crystal, space group, theory, result
Y3TaO7, Pa-3, ML-r2SCAN, strongest infrared line's intensity 2592 km/mol
ScSi3, I4/mmm, ML-r2SCAN, interband ε2 (2 eV) 33.6